Estimates, from a fitted model

# ML-estimated band gap [eV]; ML-estimated linear expansion coefficient [10⁻⁶ K⁻¹]; ML-estimated bulk modulus B [GPa]; ML-estimated temperature of fusion [kelvin]
PAs$_{2}$Pb$_{2}$O$_{9}$ = 4.23 13.1 59 1100
FeGe$_{4}$As$_{4}$ = 0.58 12.2 74 900
Rb$_{3}$Hf$_{2}$P$_{5}$S$_{18}$ (#9) = 2.76 18.5 17 1000
Zn0.95Mg0.05As2 = 1.12 8.6 55 1000
In$_{0.7}$Ga$_{0.3}$As$_{0.76}$Sb$_{0.24}$ = 0.40 5.9 60 1000
Cs$_{2}$TeH$_{6}$ = 3.58 33.1 9 540
Pb$_{0.92}$Sn$_{0.08}$F$_{4}$ (#139) = 4.03 20.8 31 610
Ba$_{3}$Ga$_{4}$O$_{9}$ = 4.54 8.5 79 1800
AlAgHg$_{2}$S$_{4}$ (#121) = 1.58 4.9 58 1200
Li2CdTe8Sn3 = 0.83 14.4 23 800
BiSbS$_{4}$ = 1.33 14.7 33 920
Na2In2SiSe6 (Cc) = 2.63 14.0 23 970
Dy$_{3}$InS$_{6}$ = 2.07 11.7 79 1600
Ba$_{6}$Fe$_{2}$Pb$_{3}$O$_{15}$ = 1.32 12.0 100 1600
Mg2Si0.66Sn0.34 = 0.59 14.0 50 1300
Sr$_{11}$Re$_{4}$O$_{24}$ = 1.71 11.1 110 2000